Within ML-r²SCAN, Pd15Zn6Sc10Zr4 (R3m) is found to have a VLT (10 nm film) of 35.9 %. Within ML-r²SCAN, ZnMnY4 (P-1) is found to have a VLT (10 nm film) of 30.9 %. Ga3Pd3La2 (Pmm2) was studied in ML-r²SCAN, where its VLT (10 nm film) equals 29.4 %. Ce2Sc9Sn9Hg6B6Ru3 (P3m1) was studied in ML-r²SCAN, where its VLT (10 nm film) equals 21.6 %.